Estimates, from a fitted model

# ML-estimated electron effective mass [m₀]; ML-estimated formation enthalpy [eV per atom]; ML-estimated high-frequency dielectric constant; ML-estimated elastic modulus E [gigapascals]; ML-estimated bulk modulus [GPa]
GeS3Te (C2/m, #12), 0.383 -0.22 8 35.9 25.2
RbSmTe2, 0.491 -1.60 6.0 42.2 28.3
CsHgSb, 0.084 -0.41 11 30.7 20.0
Zn0.83Cd0.17S (F-43m, #216), 0.209 -1.00 5.1 79 73
Tb7BS12, 0.84 -2.12 6.8 92 84
As6Cd6GeMg, 0.059 -0.23 13 61 56
Pb0.5Sn0.5Se, 0.077 -0.46 25 63 48.2
ZnS0.97Se0.03, 0.215 -1.05 5.2 87 76
PbSe0.08O1.888, 0.405 -1.01 5.8 84 100
Ba2NaO4Sc, 0.71 -3.02 3.6 109 85
Cd1.15In1.7Sn0.15O0.8S3.2, 0.189 -0.91 5.5 56 61
Cd1.45Al0.15In0.95Sn0.45O4, 0.209 -1.76 4.1 139 156
As4CdGeNa5Rb, 0.162 -0.51 7.4 39.9 28.0
Cl7Ta3, 4.56 -1.40 6.4 47.0 29.7
NiSr(SO4)2, 29.6 -2.00 2.8 90 62
NbPS4, 1.55 -0.68 7.3 36.6 22.2